Values estimated by a neural network for real and hypothetical materials (not first-principles results).

At the ML-r2SCAN+rVV10 with HSE06 band edges level, P6/mmm YSi2(10-11) on P63mc CdS(0001)A (remark: this method failed a lab check) shows a Φ_Bn of 0.3 eV.
According to ML-r2SCAN with HSE06 band edges, N on O's site in BaCO3 (Pmmn) (remark: further charges may be stable) has a charge-state transition level (+/0) referenced to the VBM of 0.6 eV.
At the ML-r2SCAN+rVV10 on a learned potential's paths level, Mn vacancy hopping in cubic HgMn7Te8 (F-43m, cubic) (ion charge: 2, path: the easiest) shows an activation energy for migration of 0.8 eV.
According to an ML model of a learned potential, glassy Ga–Sb–Se (31 at.% Ga, 7 at.% Sb and 62 at.% Se) has a density ρ of 4.7 g cm⁻³.
At the ML-r2SCAN meta-GGA level, hexagonal Ba4Ga5 (P63/mmc, hexagonal) shows an average linear thermal expansion coefficient at 300 K of 19 ppm/°C.
At the ML-r2SCAN+rVV10 level, glassy TaMgSiOx (Ta:Mg:Si = 74:23:3) (remark: a learned potential made the glass) shows a density ρ of 7.0 g cm⁻³.
According to ML-r2SCAN+rVV10, monolayer SnS contacted by TiS2 has an energy per unit area to separate the interface into unrelaxed slabs of 0.4 J m-2.
According to ML-r2SCAN meta-GGA, NaZnScF6 (P-31c) has an effective mass of electrons of 1.4 m_e.
At the ML-r2SCAN and HSE06 level, ScB3O6 (C2221) shows an ε_s of 5.9.
At the ML-r2SCAN+rVV10 with HSE06 band edges level, a P63mc GaN(10-10)/P-3m1 Hf2N2S(0001) junction shows an E_v(film) - E_v(substrate) of -0.9 eV.
According to ML-r2SCAN with HSE06 band edges, La at the Ba position (La_{Ba}) in orthorhombic Al3Ba5H9Na2Sn3 (Cmc21, orthorhombic) (remark: further charges may be stable) has a charge-state transition level (+/0) referenced to the VBM of 1.2 eV.
According to ML-r2SCAN+rVV10 with HSE06 band edges, a film of P-6m2 MoC(10-10) on F-43m CdTe(100) (remark: this method failed a lab check) has a Φ_Bn of 0.6 eV.
At the ML-r2SCAN meta-GGA level, a NbIr3 contact to CdSe(000-1) shows an areal energy density of the interface of 1.4 J m-2.
At the ML-r2SCAN+U level, a (01-12)-oriented rhombohedral Cs2F6FeNa surface (R-3m, rhombohedral) shows an ionization potential (IP) of 5.9 eV.
According to ML-r2SCAN+rVV10, a (100)-oriented orthorhombic As2Ba5O2 surface (Ima2, orthorhombic) has an ionization potential (IP) of 2.0 eV.
At the ML-r2SCAN meta-GGA level, the Pd impurity in Ir at T = 600 K shows a GB segregation free energy of -0.3 eV.
At the ML-r2SCAN meta-GGA level, the In–La antisite pair in monoclinic InLa4Si (P21/m, monoclinic) (charge: 0) shows a total energy change on exchanging the positions of two nearby atoms of 1.3 eV.
According to ML-r2SCAN meta-GGA, orthorhombic bismuth tungstate (Cmc21, orthorhombic) has an effective hole mass of 3 m_e.
According to ML-HSE06 hybrid DFT, tetragonal C4FeMgN4 (P42/mcm, tetragonal) has an optical dielectric constant of 2.8.
At the ML-r2SCAN with hybrid band edges level, amorphous La0.7Y0.3O1.5 on monolayer MoSe2 (remark: a learned potential made the glass; this method failed a lab check) shows an E_c(insulator) - E_c(semiconductor) of 3.3 eV.
According to ML-r2SCAN with HSE06 band edges, a Cu vacancy defect (Vac_{Cu}) in tetragonal CdCuSe4SiTl (I-4, tetragonal) (remark: further charges may be stable) has a charge-state transition level (0/-) referenced to the VBM of 0.0 eV.
According to ML-HSE06 hybrid DFT, orthorhombic Cu2SiSr (Cmcm, orthorhombic) has a predicted energy gap of 0.0 eV.
At the ML-r2SCAN meta-GGA level, orthorhombic Ba2Cs4F12SrTl2 (Pna21, orthorhombic) shows a bulk modulus K of 30 GPa.
According to ML-r2SCAN+rVV10, F-43m GaN(110) with an I4/mmm SrO2(001) overlayer (remark: this method failed a lab check) has an interface separation energy of 0.8 J m-2.
At the ML-r2SCAN+rVV10 level, cubic As4S8Si (F-43m, cubic) shows an effective hole mass of 0.8 m_e.
At the ML-r2SCAN meta-GGA level, crystalline NbAl in contact with a-Al2O3 (remark: a learned potential made the glass) shows a work per unit area to separate the interface without relaxation of 2.2 J m-2.
According to ML-r2SCAN+rVV10, tetragonal BGaSTe (P4/nmm, tetragonal) has an intraband plasma frequency of 2.2 eV.
At the ML-r2SCAN+U+rVV10 level, monoclinic Mn3O8Ta2 (C2/c, monoclinic) shows an E_form of -2.7 eV atom⁻¹.
According to ML-r2SCAN meta-GGA, Mg2Zr9Cd4O24 (P2) (at 300 K) has a κ_L (isotopically pure) of 4 W m⁻¹ K⁻¹.
According to ML-r2SCAN+rVV10, Ba3Mg2Cu2Sb4 (P-3m1) has a bulk modulus K of 46 GPa.
At the ML-r2SCAN meta-GGA level, the (100) surface of Rh6AsIn5 (Cmmm) shows a workfunction of 4.6 eV.
According to ML-HSE06 hybrid DFT, rutile cobalt(II) fluoride has a predicted energy gap of 5.0 eV.